These calculated values have been blurred a little, so none is exact

formula, system, theory, depth of the -1/-2 level below the CBM [eV]
ferroelectric orthorhombic HfO2, substitutional Ta on the Hf site and the Sr_Hf substitutional defect on neighbouring sites, approximate HSE06, 1.43